Surrogate-model predictions for possibly hypothetical materials (not first-principles results):

compound  symmetry  system  functional  remark  result
Mg16ZnPd3Pt2  Pmm2, No. 25  (101) slab  ML-r²SCAN  -  surface energy 0.97 J/m²
Mo6CoNi  Pm-3, No. 200  -  ML-r²SCAN  -  bulk modulus 261 GPa
TiSnO4  Cmmm  Sn and Ti on each other's sites, charge: 0  ML-r²SCAN  -  energy to exchange two nearby atoms -0.11 eV
Ag2SnTe3  Cc, No. 9  -  ML-r²SCAN  -  electronic permittivity by r2SCAN 14.3
La(111) coating on Y2SiO5(−111)  -  -  ML-r2SCAN+rVV10  this method failed a lab check  work of separation 1.38 J/m²
Na2Li2SnTeO6  C2, No. 5  -  ML-HSE  -  estimated band gap 3.80 eV
Y2Zr5N8  C2/m, No. 12  -  ML-r²SCAN  -  bulk modulus 208 GPa
largely disordered LaNb/amorphous ZrO2  -  -  ML-r²SCAN  a learned potential made the glass  unrelaxed work of separation 4.09 J/m²
IrCo4Rh  F-43m, No. 216  -  ML-r²SCAN  -  formation energy 0.04 eV per atom
AlZn6AsP4  F-43m, No. 216  As and Al on each other's sites, charge: 0  ML-r2SCAN+rVV10  -  energy to exchange two nearby atoms 2.42 eV
Re3Hf/amorphous SiO2  -  -  ML-r²SCAN  a learned potential made the glass; this method failed a lab check  effective work function 3.94 eV
Cs3AlGe2O7  C2/c, No. 15  (110) slab, from the bulk band edges  ML-r²SCAN  -  ionization energy 4.28 eV